ML-DFT (r2SCAN) gives TiCr$_2$SbIr$_3$Pd$_{15}$ in Cm, monoclinic a lowest plasmon energy ħω_pl of 15 eV. ML-r2SCAN+rVV10 with HSE06 band edges gives cubic MnO (100) contacted by rock-salt HoS (100) (remark: this method failed a lab check; 4f levels left out) an E$_F$ − E$_v$ at the interface of 2.4 eV. ML-DFT (r2SCAN) gives CaNiAlSn intermetallic in F-43m, cubic an E$_{coh}$ with spin-orbit coupling of 3.7 eV atom⁻¹. ML-r2SCAN+rVV10 predicts that AsSCl in P3m1, trigonal (at a temperature of 300 K) has a 50% quantile of the κ$_L$-weighted phonon frequency distribution of 58 1/cm. ML-r2SCAN+U gives AlO(OH) (aluminum oxyhydroxide) in P-1, triclinic a predicted smallest direct band-gap energy E$_g$,dir of 6.5 eV. ML-r2SCAN+rVV10 predicts that Hf$_3$RuBi$_4$ intermetallic in Pmmn, orthorhombic has a minimum plasma frequency of 1.8 eV. ML-DFT (r2SCAN) gives YbPd2Ga in Pm a minimum plasma frequency of 2.9 eV. ML-r2SCAN+rVV10 predicts that CuMg$_8$Cd$_{16}$Hg$_7$S$_{32}$ in C2, monoclinic has a min(E$_{non}$-FM) − E$_{FM}$ of -3 meV per magnetic atom.